## AcSbOSe2 [P4/nmm], Ag on Se's site
an ML model of the study of a defect (r²SCAN, against HSE06's band edges, with one trapped carrier's self-interaction removed) results
remark: further charges may be stable
ΔHf of the defect at EF = E_VBM + Eg/2 in its most favorable growth limit: 0.9 eV

## Sr4SbBr5 [C2/m, #12]
ML-r²SCAN+rVV10 results
elastic shear modulus: 11 GPa

## ScMg3 [Pm-3m, #221]
ML-DFT-r2SCAN results
remark: without LO-TO splitting
top zone-centre optical mode: 268 cm^-1

## Pnnm RuP2(010) on I-42d MgGeP2(100)
ML-r²SCAN+rVV10 with HSE06 band edges results
VBO (RuP2 − MgGeP2): -0.2 eV

## SrMg2N2 [Pnma, #62], (1 0 0) surface
ML-DFT-r2SCAN results
ionization potential: 2.3 eV

## Li6CuIn12 [R-3, #148], (11-20) surface
ML-r²SCAN+rVV10 results
electron work function: 3.8 eV

## LaPaSe4 [R-3m, #166]
ML-r²SCANh results
predicted bandgap: 1.7 eV

## Ag(111) on a MgWO4(010) (wolframite type) substrate
ML-r²SCAN+rVV10 results
remark: this method failed a lab check
interface separation energy: 0.5 J/m^2